amorphous Sb43Al35Ti13Sr9 oxide
functional: ML-r²SCAN
remark: a learned potential made the glass
formation energy E_f: -2.53 eV atom⁻¹

a-Si0.52Al0.32Ta0.16O1.92
functional: ML-r²SCAN
remark: a learned potential made the glass
formation energy E_f: -2.96 eV atom⁻¹